Bi2La3Te in #164 by ML-r2SCAN+rVV10 => bulk resistivity times mean free path along the axis where the product is largest 35.6 ×10⁻¹⁶ Ω m²
Rh6Zn4Mg8Sr3 in #136 by ML-r²SCAN => bulk resistivity times mean free path along the axis where the product is largest 31.3 ×10⁻¹⁶ Ω m²
Pt2Co3Fe in #13 by ML-r²SCAN => bulk resistivity times mean free path along the axis where the product is largest 13.1 ×10⁻¹⁶ Ω m²
YSbZnSi2 in #119 by ML-r²SCAN => bulk resistivity times mean free path along the axis where the product is largest 40.9 ×10⁻¹⁶ Ω m²
Rh2Ir3Sn3Cu6Zr3 in #1 by ML-r²SCAN => bulk resistivity times mean free path along the axis where the product is largest 35.7 ×10⁻¹⁶ Ω m²
Co4FeMnTi4Zr2 in #162 by ML-r²SCAN => bulk resistivity times mean free path along the axis where the product is largest 20.8 ×10⁻¹⁶ Ω m²
GaAu7Ba2 in #115 by ML-r²SCAN => bulk resistivity times mean free path along the axis where the product is largest 36.4 ×10⁻¹⁶ Ω m²
AlBiAsO6 in #163 by ML-r²SCAN => bulk resistivity times mean free path along the axis where the product is largest 29.7 ×10⁻¹⁶ Ω m²
Hf6Fe3Co8As4Pd2 in Pm by ML-r²SCAN => bulk resistivity times mean free path along the axis where the product is largest 108 ×10⁻¹⁶ Ω m²
Sn2Fe21La3B6 in #62 by ML-r²SCAN => bulk resistivity times mean free path along the axis where the product is largest 36.2 ×10⁻¹⁶ Ω m²
NiGa2Al3Zr6Y in #11 by ML-r²SCAN => bulk resistivity times mean free path along the axis where the product is largest 40.7 ×10⁻¹⁶ Ω m²
Sn2PtBa in #182 by ML-r²SCAN => bulk resistivity times mean free path along the axis where the product is largest 31.6 ×10⁻¹⁶ Ω m²
Sc4Ga2Al5 in P2/m by ML-r²SCAN => bulk resistivity times mean free path along the axis where the product is largest 22.4 ×10⁻¹⁶ Ω m²
Rh3Mn2V in #65 by ML-r²SCAN => bulk resistivity times mean free path along the axis where the product is largest 27.8 ×10⁻¹⁶ Ω m²
SmSr3Ni4 in P3m1 by ML-r2SCAN+rVV10 => bulk resistivity times mean free path along the axis where the product is largest 40.4 ×10⁻¹⁶ Ω m²
Mg2Pt2Ag in C2/m by ML-r²SCAN => bulk resistivity times mean free path along the axis where the product is largest 14.3 ×10⁻¹⁶ Ω m²
Mn3SrBa5 in #10 by ML-r²SCAN => bulk resistivity times mean free path along the axis where the product is largest 116 ×10⁻¹⁶ Ω m²
Ir3Co4Ta in #139 by ML-r²SCAN => bulk resistivity times mean free path along the axis where the product is largest 16.2 ×10⁻¹⁶ Ω m²
Gd3As2Te in #164 by ML-r²SCAN => bulk resistivity times mean free path along the axis where the product is largest 79 ×10⁻¹⁶ Ω m²
Pt9Cu6ZnHf9Ca in #6 by ML-r²SCAN => bulk resistivity times mean free path along the axis where the product is largest 43.1 ×10⁻¹⁶ Ω m²
VTa2MgN4 in #164 by ML-r²SCAN => bulk resistivity times mean free path along the axis where the product is largest 147 ×10⁻¹⁶ Ω m²
CrMnNaSe4 in #147 by ML-r²SCAN => bulk resistivity times mean free path along the axis where the product is largest 167 ×10⁻¹⁶ Ω m²
Pt2Sn2InZnBa in #11 by ML-r²SCAN => bulk resistivity times mean free path along the axis where the product is largest 37.1 ×10⁻¹⁶ Ω m²
RhZn2Ga in P21/m by ML-r²SCAN => bulk resistivity times mean free path along the axis where the product is largest 19.7 ×10⁻¹⁶ Ω m²